At the ML-r²SCAN level, the V_Al× defect in hexagonal AlNb₃C₂ [P6₃/mmc, No. 194] (Al-rich) shows an unrelaxed E_form of 3.17 eV.

At the ML-r²SCAN level, the V_O× defect in tetragonal CuCaO₂ [P4/mmm, No. 123] (O-rich) shows an unrelaxed E_form of 3.20 eV.

At the ML-r²SCAN level, the V_C× defect in rhombohedral BaCN₂ [R3̄m, No. 166] (C-rich) shows an unrelaxed E_form of 8.1 eV.

According to ML-r²SCAN, the V_Sn× defect in orthorhombic SnCo₂Er₂ [Cmmm, No. 65] (Sn-rich) has an unrelaxed E_form of 2.45 eV.